README: all listed values are machine-learned estimates of what the stated method would give and should not be cited as calculations or measurements. Some random noise has been added.

The impurity-modified work of separation for the Pt(111)/andalusite-structured Al2SiO5(001) interface with C at 12.3 atoms per nm² (remark: not checked against measurements), according to ML-estimated r²SCAN, is about 0.6 J/m^2.
[ML-estimated r²SCAN] The relaxed work of separation for the Pt(001)-on-SiO2(101) (α-cristobalite type) interface carrying 4.9e14 C atoms per square centimetre (remark: not checked against measurements) is about 0.14 J/m^2.
Turning to TiN(001) on rhenium diboride-structured ReB2(11-20) with 0.62 ML of O trapped beneath the film (remark: this method has passed no lab check, and failed one on pairs that react), the ML-estimated r2SCAN+rVV10 work of separation (relaxed, with the impurity staying on whichever surface gives the lower energy) amounts to 2.17 J/m^2.
Our ML-estimated r²SCAN estimate of the interfacial work of separation for Au(111)/Ti-terminated aluminium diboride-structured TiB2(0001) with 14.4 atoms/nm² of C between film and substrate (remark: not checked against measurements) is 0.7 J/m^2.
